tetragonal Mg7MoSn8As16 (P-4) was studied in ML-r2SCAN+rVV10, where its formation energy per atom equals -0.3 eV per atom. the AgMg (110)/baddeleyite-type zirconia (001) interface was studied in ML-r2SCAN+rVV10 (remark: this method failed a lab check), where its work of separation equals 1.3 J/m².